ML-r²SCAN+rVV10 predicts that SnY2Te4 (space group Cmcm) (remark: without LO-TO splitting) has an ω_max(Γ) of 182 cm-1. ML-r²SCAN gives SrLa4Ti4O15 (space group #158) (remark: without LO-TO splitting) an ω_max(Γ) of 794 cm-1. ML-r²SCANh gives LiAcNH (space group P4/nmm) (remark: without LO-TO splitting) an ω_max(Γ) of 915 cm-1. ML-r²SCAN gives LiGaTiSiO6 (space group P1) (remark: without LO-TO splitting) an ω_max(Γ) of 991 cm-1. ML-r²SCAN+U gives Sr2YCoO5 (space group P21/c) (remark: without LO-TO splitting) an ω_max(Γ) of 701 cm-1. ML-r²SCAN predicts that Zn4B2S6O25 (space group P-3) (remark: without LO-TO splitting) has an ω_max(Γ) of 1382 cm-1. ML-r²SCAN predicts that Ba6Pt4O12Te3 (space group #227) (remark: without LO-TO splitting) has an ω_max(Γ) of 682 cm-1. ML-r²SCAN+rVV10 gives Ba2Zn6Ga6Te12Se5 (space group #11) (remark: without LO-TO splitting) an ω_max(Γ) of 274 cm-1. ML-r²SCAN+rVV10 gives Hg2ReF6 (space group #162) (remark: without LO-TO splitting) an ω_max(Γ) of 588 cm-1. ML-r²SCAN+U gives Sc3FeNi2Mo4O20 (space group P-1) (remark: without LO-TO splitting) an ω_max(Γ) of 926 cm-1. ML-r²SCAN+U gives Mn8Cr7PdF48 (space group #82) (remark: without LO-TO splitting) an ω_max(Γ) of 660 cm-1. ML-r²SCAN predicts that Rb2Co3S4 (space group #72) (remark: without LO-TO splitting) has an ω_max(Γ) of 336 cm-1. ML-r²SCAN+U gives SrV3O9 (space group C2221) (remark: without LO-TO splitting) an ω_max(Γ) of 1017 cm-1. ML-r²SCAN gives InGaTe (space group #109) (remark: without LO-TO splitting) an ω_max(Γ) of 212 cm-1. ML-r²SCAN+rVV10 gives Be5As2OSe (space group #65) (remark: without LO-TO splitting) an ω_max(Γ) of 797 cm-1. ML-r²SCAN+U gives InTiTaO6 (space group C2221) (remark: without LO-TO splitting) an ω_max(Γ) of 844 cm-1.